Machine-learning estimates, not calculations

formula	method	remark	result
MgSe2(110)/Ba2ZrO4(110) stack	estimated r2SCAN+rVV10	-	ideal work of separation (W_sep) 1.1 J/m²
PtSn2(111)/BaSnO3(100) stack	estimated r2SCAN+rVV10	this method failed a lab check: work of separation	ideal work of separation (W_sep) 1.14 J/m²
Ga(010) bonded to Pt-terminated PtCoO2(0001)	estimated r2SCAN+rVV10	this method has passed no lab check, and failed one on pairs that react	separation work 4.54 J/m²
WC(10-11)/SrAgP(10-12) stack	estimated r2SCAN+rVV10	this method failed a lab check: work of separation	ideal work of separation (W_sep) 2.12 J/m²